# Surrogate-model predictions for possibly hypothetical materials

ML-r²SCAN+rVV10 gives P4/mmm NbIr(100) on I4/m Nb5Te4(100), fit 2 (remark: this method failed a lab check) an ideal work of separation (W_sep) of 2.07 J m-2. ML-r²SCAN+rVV10 gives Fm-3m Ba2MgWO6(111) on I-42d ZnSnSb2(110) (remark: this method failed a lab check) an ideal work of separation (W_sep) of 0.56 J m-2. ML-r²SCAN+rVV10 predicts that Fm-3m NaBr (100)/Pbam Pb3O4 (100) (remark: this method failed a lab check) has an ideal work of separation (W_sep) of 0.34 J m-2. ML-r²SCAN+rVV10 gives R-3m NaYS2 (0001)/I-42d CuInTe2 (110) (remark: this method failed a lab check) an ideal work of separation (W_sep) of 0.28 J m-2. ML-r²SCAN+rVV10 predicts that Fm-3m LiBr (100)/Ia-3 In2O3 (100) (remark: this method failed a lab check) has an ideal work of separation (W_sep) of 0.92 J m-2. ML-r²SCAN+rVV10 gives Im-3m Ta (110)/P-3m1 BaMg2As2 (0001) (remark: this method failed a lab check) an ideal work of separation (W_sep) of 1.85 J m-2. ML-r²SCAN+rVV10 predicts that Fm-3m Rh (110)/Fm-3m ThGe (100) (remark: this method failed a lab check) has an ideal work of separation (W_sep) of 4.27 J m-2. ML-r²SCAN+rVV10 predicts that I41/amd TiO2 (101)/P4/nmm CaHBr (001) (remark: this method failed a lab check) has an ideal work of separation (W_sep) of 0.25 J m-2. ML-r²SCAN+rVV10 predicts that Fd-3m ZnGa2O4 (111)/Pnnm FeP2 (001) (remark: this method failed a lab check) has an ideal work of separation (W_sep) of 2.37 J m-2. ML-r²SCAN+rVV10 gives Fm-3m Ir (111)/R-3c Ga2O3 (01-12) (remark: this method failed a lab check) an ideal work of separation (W_sep) of 2.01 J m-2. ML-r²SCAN+rVV10 gives Fm-3m CaS (100)/I-42d ZnGeP2 (110) (remark: this method failed a lab check) an ideal work of separation (W_sep) of 0.42 J m-2. ML-r²SCAN+rVV10 gives P63/mmc MoSe2 (0001)/Fm-3m HfO2 (111) (remark: this method failed a lab check) an ideal work of separation (W_sep) of 0.40 J m-2.